Estimates from a network trained on simulations for possibly hypothetical materials.

crystal & space group & method & ΔHf [eV atom⁻¹] \\
\hline
Ca3Cu12NiHf16O48 & Fmm2, No. 42 & ML-HSE & -2.64 \\